Properties predicted by machine learning.

ML-r2SCAN run on crystalline NiW on amorphous ZrO2 with 4.5 O/nm² between them (remark: a learned potential made the glass; this method failed a lab check) finished: effective gate work function φm,eff = 4.38 eV